Predictions of a model fitted to DFT for possibly hypothetical materials (not calculations)

Task: estimate the ML-r2SCAN result for Ti4InPt3Y2 (P2/m).
Answer: single-crystal elastic constant C11 179 GPa

Task: estimate the ML-r2SCAN result for V2Ti2N3 (C2/m).
Answer: single-crystal elastic constant C11 409 GPa

Task: estimate the ML-r2SCAN result for Ga5WHf (Pmm2).
Answer: single-crystal elastic constant C11 226 GPa

Q: What does ML-r2SCAN give for Cu5MgSc4 (P4/mmm)?
A: The single-crystal elastic constant C11 is 135 GPa.

Q: What does ML-r2SCAN give for ScTa2B18 (P4/mmm)?
A: The single-crystal elastic constant C11 is 557 GPa.

Task: estimate the ML-r2SCAN result for Sn3GaY2 (Amm2).
Answer: single-crystal elastic constant C11 121 GPa

Task: estimate the ML-r2SCAN+rVV10 result for Sn3AsS6 (P21/m).
Answer: single-crystal elastic constant C11 51 GPa

Q: What does ML-r2SCAN give for Mg8B4Pt21Au3 (C2/m)?
A: The single-crystal elastic constant C11 is 278 GPa.

Q: What does ML-r2SCAN give for MgCu3Te4 (P-43m)?
A: The single-crystal elastic constant C11 is 55 GPa.

Q: What does ML-r2SCAN give for cesium sodium hexacyanocobaltate(III) (Cs2NaCo(CN)6) (Fm-3m)?
A: The single-crystal elastic constant C11 is 53 GPa.

Q: What does ML-r2SCAN give for Ga6Y5 (Cmmm)?
A: The single-crystal elastic constant C11 is 145 GPa.

Task: estimate the ML-r2SCAN result for In2PdZr6 (P-62m).
Answer: single-crystal elastic constant C11 178 GPa

Q: What does ML-r2SCAN+U give for Fe2Ti3MoP6O24 (P1)?
A: The single-crystal elastic constant C11 is 211 GPa.

Q: What does ML-PBEsol+U give for Hf3CuO8 (Cm)?
A: The single-crystal elastic constant C11 is 293 GPa.

Q: What does ML-r2SCAN give for Au4Sb (I4/m)?
A: The single-crystal elastic constant C11 is 138 GPa.

Task: estimate the ML-r2SCAN result for Mg6ZrSc2InCo2Pd6 (Cm).
Answer: single-crystal elastic constant C11 151 GPa

Task: estimate the ML-r2SCAN result for ThFeAl (P-62m).
Answer: single-crystal elastic constant C11 131 GPa

Task: estimate the ML-r2SCAN+U result for BaZnCr(PO4)2 (Cc).
Answer: single-crystal elastic constant C11 137 GPa

Q: What does ML-r2SCAN give for IrAs3O9 (Cc)?
A: The single-crystal elastic constant C11 is 105 GPa.

Task: estimate the ML-r2SCAN result for Au3Mn5 (P63/mcm).
Answer: single-crystal elastic constant C11 184 GPa

Task: estimate the ML-r2SCAN+U result for CoSr2O3 (C2/c).
Answer: single-crystal elastic constant C11 151 GPa

Q: What does ML-r2SCAN give for Sc3Ir (Cmcm)?
A: The single-crystal elastic constant C11 is 127 GPa.

Task: estimate the ML-r2SCAN+rVV10 result for InAgSrSe3 (P21/m).
Answer: single-crystal elastic constant C11 72 GPa

Task: estimate the ML-r2SCAN result for Pd9Ca3B2As (P-3m1).
Answer: single-crystal elastic constant C11 176 GPa